Approximate values: calculated results with some random noise added.

Question: For the Ge/Si0.25Ge0.75(001) heterojunction with an interfacial Ge or Si atom replaced by Al (1.59×10¹⁴ per cm²) (remark: the alloy is an ordered stand-in), what is the E(solute in Ge) − E(solute in Si0.25Ge0.75) in approximate DFT-r2SCAN? Answer: about -0.35 eV.
The table lists the approximate HSE06+SOC shift in the Schottky barrier for electrons for substitutional B on Si site 1 of plane 2, with 4 Si nearest neighbors, in sample 4 of an amorphous Y0.33Si0.67 contact to Si as 0.59 eV.
For substitutional Ga on Ge site 1 of plane 3, with 4 Ge nearest neighbors, in sample 2 of an amorphous Ti0.50Ge0.50 contact to Ge, we find the approximate r2SCAN (VASP, relaxed) shift in the Schottky barrier for electrons to be about 0.3 eV.
Approximate r2SCAN+rVV10 with HSE06 band edges puts the barrier height for electrons going from the substrate to the film for Pbam PbZrO3(001) on F-43m AlP(100) at -0.7 eV.
The Eb (positive = bound) for neutral pair from neutral constituents for a N substitutional on O next to a Li interstitial defect in quartz (SiO2) (P3221, No. 154), according to approximate DFT-HSE06, is about 6.00 eV.
Approximate HSE06+SOC predicts the segregation energy with respect to a bulk site for substitutional Sb on Si site 1 of plane 5, with 4 Si nearest neighbors, in sample 3 of an amorphous Mo0.33Si0.67 contact to Si to be about -0.63 eV.
The approximate DFT-r2SCAN number for the solute segregation energy ΔE_seg referenced to a bulk-like site in Ge of interstitial hydrogen at the interface of germanium grown on (001)-oriented silicon (1.69×10¹⁴ per cm²) is about -0.26 eV.
Going by approximate HSE06+SOC, the barrier height for electrons going from the first layer to the second layer for AlxGa1−xP (x = 0.625)/Al0.875Ga0.125As0.0625P0.9375, strained to GaAs0.3125P0.6875 (001) should be -0.4 eV.
We report the approximate HSE06+SOC barrier height for electrons going from the first layer to the second layer for InxAl1−xAs (x = 0.1875)/In0.75Ga0.25As0.9375P0.0625, strained to InP (001) as -0.8 eV.
When Lu on Hf's site next to interstitial Cu in monoclinic HfO2 (P21/c) is treated with approximate DFT-HSE06, the metastable E(-2/-1) - E_VBM is 4.9 eV.
[approximate DFT-r2SCAN] The activation energy for diffusion for the Zn–vacancy pair moving on the Au sublattice in fcc Au is 0.93 eV.
The approximate DFT-HSE06 functional places the Eb (positive = bound) for neutral pair from neutral constituents for a C substitutional on Si next to a Ge substitutional on Si in alpha-quartz SiO2 at about -0.26 eV.
With exchange and correlation described by approximate PBE0, the E(-3/-2) - E_VBM for Ge on Zr's site next to Nb on Zr's site in monoclinic ZrO2 (P21/c) is about 5.2 eV.
For the highest transition state energy for dopant hopping of the Ag–vacancy pair moving on the Ti sublattice in rock-salt TiN, approximate DFT-r2SCAN yields about 0.38 eV.
